Estimates, from a fitted model

For each compound: ML-estimated thermal conductivity [W m⁻¹ K⁻¹]; ML-estimated shear modulus [GPa]; ML-estimated volume per atom [Å³]; ML-estimated linear thermal expansion coefficient [×10⁻⁶ K⁻¹]
Sb1 Te4 Tl3: 0.51, 9, 33.1, 23.7
Zr1.86Ag0.8Cu0.2S4: 1.5, 23, 21.6, 8.8
monoclinic In2 Se5 (space group C2/c): 0.71, 13, 27.5, 14.4
MgCo2Sb: 29, 62, 14.00, 14.0
GdS₁.₀₁O₀.₀₁₄₅N₀.₀₀₀₄: 18, 49, 21.5, 13.0
CGe₀.₂Si₀.₈: 130, 190, 10.63, 2.8
Eu1 La1 O3: 3.5, 57, 15.61, 9.3
Gd1 O3 Pr1: 2.1, 66, 15.10, 10.1
Pd1 Sb3: 12, 31, 24.7, 12.2
Ni1 Sb3: 21, 40, 23.1, 11.8
Ag3 Ir3 Sb4: 9, 36, 19.40, 11.9
Dy2 Se3: 1.5, 33, 25.4, 12.1
F1 H4 K1 Mg1 O6 Se1: 1.2, 19, 11.43, 23.1
Cd1 H1: 13, 17, 13.71, 28.3
Ca2 Eu3 In1 Se8: 1.0, 21, 26.9, 12.1
Na1 O6 Ti2 Tm1: 2.0, 90, 11.18, 11.4
CeSbTe2O: 0.73, 21, 26.3, 16.6
Tl9V3S15As2: 0.39, 11, 25.7, 21.4
cubic Ru1 Sb1 Tm1 (space group F-43m): 13, 53, 20.9, 10.3
Ir₀.₈₅Pd₀.₁₅Ru₂: 74, 180, 13.77, 6.7
Bi2 Cl3 I6 K3: 0.28, 6.9, 39.1, 32.4
Nb1 S4 Tl3: 0.45, 8.0, 27.9, 23.1
B1 Hf1 Ni1: 19, 120, 12.00, 8.1
Ba1 In2 S6 Sn1: 0.8, 20, 24.9, 11.8
BeAl₁.₉₉Cr₀.₀₁O₄: 31, 160, 8.13, 7.5
Rh1 Si2: 42, 49, 14.69, 8.7
Sc₀.₃Yb₁.₇Si₂O₇: 4.0, 68, 12.34, 4.6
Bi3 Rb1 Se3 Te2: 0.58, 17, 32.9, 19.1
Mn₀.₀₄Zn₀.₉₆O: 19, 44, 12.08, 4.5
Ag3 Ge1 P7: 1.6, 37, 19.36, 9.9
NaV4N7: 9, 55, 11.67, 12.2
SnAs2Se6: 1.3, 13, 26.3, 17.8